Machine-learning estimates for known or invented materials (not calculations):

With ML-r²SCAN+rVV10, we obtain for germanium monosulfide (P63/mmc) (absolute temperature 300 K) a 90% thermal conductivity accumulation frequency of 146 cm⁻¹. Calculations on BaSn3S6 (P21/m) (at 300 K) with ML-r²SCAN+rVV10 yield a 90% thermal conductivity accumulation frequency of 98 cm⁻¹. Calculations on CsNiYSe3 (Cmcm) (at 300 K) with ML-r²SCAN+rVV10 yield a 90% thermal conductivity accumulation frequency of 116 cm⁻¹. With ML-r²SCAN, we obtain for Fe2S3O (Cm) (absolute temperature 300 K) a 90% thermal conductivity accumulation frequency of 202 cm⁻¹. With ML-r²SCAN+rVV10, we obtain for Ru2K3Cl9 (P63/mmc) (absolute temperature 300 K) a 90% thermal conductivity accumulation frequency of 84 cm⁻¹. Calculations on Mn2Sm2O7 (Fd-3m) (absolute temperature 300 K) with ML-r²SCAN+U yield a 90% thermal conductivity accumulation frequency of 244 cm⁻¹. With ML-r²SCAN+rVV10, we obtain for AgIn2Pu3Ge2Se9 (P63) (absolute temperature 300 K) a 90% thermal conductivity accumulation frequency of 67.5 cm⁻¹. Calculations on Bi2Te2S (P1) (at 300 K) with ML-r²SCAN+rVV10 yield a 90% thermal conductivity accumulation frequency of 66.5 cm⁻¹. Calculations on NbNi2O5 (P1) (absolute temperature 300 K) with ML-r²SCAN+U yield a 90% thermal conductivity accumulation frequency of 175 cm⁻¹. Calculations on MnSbCrO4 (Imma) (at 300 K) with ML-r²SCAN+U yield a 90% thermal conductivity accumulation frequency of 178 cm⁻¹. With ML-r²SCAN+U, we obtain for VSc3Na3O8 (R-3m) (absolute temperature 300 K) a 90% thermal conductivity accumulation frequency of 282 cm⁻¹. With ML-r²SCAN+U, we obtain for La4Mn2In2Ge2MoO18 (P21/c) (absolute temperature 300 K) a 90% thermal conductivity accumulation frequency of 153 cm⁻¹.